Estimates for ideal, clean interfaces

At the surrogate r²SCAN+rVV10 level, Ti3Al(0001) grown on ScAl3(100) shows an interface separation energy of 3.5 J/m^2.

According to surrogate r²SCAN+rVV10, Pd(001) deposited on Cu2O(111) (cuprite structure) (remark: this method failed a lab check: a work of adhesion's change between two substrates) has a work of interfacial separation per unit area of 2.2 J/m^2.

At the surrogate r²SCAN+rVV10 level, Fm-3m YP(100) on I4/mcm W2B(211) shows an interface separation energy of 2.7 J/m^2.

At the surrogate r²SCAN+rVV10 level, ZrRu(100) grown on LaS(100) shows an interface separation energy of 2.6 J/m^2.

According to surrogate r²SCAN+rVV10, HfH2(101) grown on LaOF(101) (remark: this method failed a lab check: work of separation) has an interface separation energy of 0.8 J/m^2.

According to surrogate r²SCAN+rVV10, MgNb2O6(110) grown on BaTe(100) has an interface separation energy of 0.8 J/m^2.

At the surrogate r²SCAN+rVV10 level, Fm-3m Ag(100) on Cmcm AgCuS(010) (remark: this method failed a lab check: work of separation) shows an interface separation energy of 1.3 J/m^2.

According to surrogate r²SCAN+rVV10, TiAlN2(001) [rock salt (100)] grown on cubic GeTe(100) (remark: this method failed a lab check: work of separation) has an interface separation energy of 1.5 J/m^2.

According to surrogate r²SCAN+rVV10, P4132 Nb3Al2C(100) on I41md NbAs(001) has an interface separation energy of 4.5 J/m^2.

At the surrogate r²SCAN+rVV10 level, hexagonal BN(0001) grown on Na3Sb(0001) shows an interface separation energy of 0.3 J/m^2.

At the surrogate r²SCAN+rVV10 level, Ia-3 In2O3(110) on P2/c ScNbO4(110) shows an interface separation energy of 2.4 J/m^2.

According to surrogate r²SCAN+rVV10, Pt3Si(110) grown on Fe(110) has an interface separation energy of 4.4 J/m^2.